Approximate values: calculated results with some random noise added.

The short answer is that the approximate PBE0 transition level (6+/3+) above Ev for N on O's site next to Sr on Hf's site in HfZrO4 (Pc, an ordered alloy) (remark: the host may rearrange around N_O–Sr_Hf(+6); N_O–Sr_Hf(+6) may not be converged; the host may rearrange around N_O–Sr_Hf(+3)) is 0.42 eV.
[approximate r2SCAN+rVV10 with HSE06 band edges] The conduction band lineup (In₂Se₃-oct measured from TiNBr) for 1L-In2Se3-oct/1L-TiNBr is -0.2 eV.
Applied to a substitutional Ag impurity at the Zn site neighboring a substitutional Ga impurity at the Zn site in wurtzite OZn, approximate HSE06 gives the complex binding energy for neutral pair from neutral constituents (energy cost of separating the pair) as about 2.2 eV.
Going by approximate HSE06, the metastable transition level (3-/4-) above Ev for Mg on Hf's site next to W on Hf's site in HfZrO4 (Pc, an ordered alloy) should be about 5.1 eV.
In the approximate HSE06 description of a substitutional Na impurity at the Sn site neighboring a substitutional Y impurity at the Sn site in romarchite (OSn), the complex binding energy for neutral pair from neutral constituents (energy cost of separating the pair) is 0.92 eV.
The table lists the approximate HSE06 energy of partitioning from GaAs into AlAs for Se incorporated on the As sublattice at the AlAs-on-GaAs(001) interface (areal density 1.56 × 10¹⁴ cm⁻²) as -0.20 eV.
In the approximate HSE06 description of Fe in place of Al or Ga at the interface of Al0.25Ga0.75N on GaN(0001) (2.85×10¹⁴ per cm²), the relative energy (Ga site in bulk-like Al₀.₂₅Ga₀.₇₅N vs. main interface site) is 0.0 eV.
The entry for Ni migration by the vacancy mechanism in Ti (P63/mmc, hcp, on Ti's site, paired with a vacancy of Ti) records the approximate r²SCAN migration barrier within the (0 0 1) plane as about 1.01 eV.
In the case of a substitutional La impurity at the Hf site neighboring a substitutional P impurity at the Si site in hafnon (HfO₄Si), the complex binding energy for (La_Hf–P_Si) (q = +1) from La_Hf (q = 0) + P_Si (q = +1) (energy cost of separating the pair) from approximate HSE06 is 0.08 eV.
Going by approximate r2SCAN+rVV10 with HSE06 band edges, the conduction band lineup (In₂Se₃-up measured from BiI₃) for 1L-In2Se3-up/1L-BiI₃ should be -0.69 eV.
Note that the approximate HSE06 with spin–orbit coupling change in electron Schottky barrier height for C for Si in the film (site 12, with 4 Ti and 4 Si as neighbours) at a contact of amorphous Ti0.33Si0.67 on Si, sample 1 is 0.09 eV.
Next is an anti-Ruddlesden-Popper Na₄OI₂(001)/tetragonal InGaAs₂(100) [zincblende (110)] junction, where approximate r2SCAN+rVV10 with HSE06 band edges puts the valence band lineup (Na₄OI₂ measured from InGaAs₂) at about -0.7 eV.
With the approximate HSE06 functional, the complex binding energy for (O_F–Fᵢ) (q = -2) from O_F (q = -1) + Fᵢ (q = -1) (energy cost of separating the pair) for a substitutional O impurity at the F site neighboring interstitial F in CaF₂ (Fm-3m) (remark: O_F–F_i(-2) is lower with its parts further apart) works out to -0.15 eV.
The conduction band lineup (In₂Se₃-tet measured from PtSTe) obtained with approximate r2SCAN+rVV10 with HSE06 band edges for 1L-In2Se3-tet/1L-PtSTe is -0.68 eV.
In the case of F on O's site next to Sr on La's site in hexagonal La2O3 (P-3m1), the complex binding energy for (F_O–Sr_La) (q = 0) from F_O (q = +1) + Sr_La (q = -1) (energy cost of separating the pair) from approximate HSE06 is 0.66 eV.
